Estimated by a model fitted to DFT

Task: estimate the ML-DFT (r2SCAN) result for Pd_i diffusion in wurtzite gallium(III) nitride [P63mc] (charge state +1).
Answer: migration barrier 0.86 eV

Task: estimate the ML-estimated hybrid DFT (HSE06) result for W_i diffusion in zincblende zinc telluride [F-43m] (charge state +1).
Answer: migration barrier 1.18 eV

Task: estimate the surrogate hybrid DFT (HSE06) result for Ge migration by the interstitial mechanism in SnO [P4/nmm] (tetragonal, charge +4).
Answer: migration barrier 1.22 eV

Q: What does estimated hybrid DFT (HSE06) give for Ru migration by the interstitial mechanism in Al2O3 [R-3c] (corundum, charge +4)?
A: The migration barrier is 4.4 eV.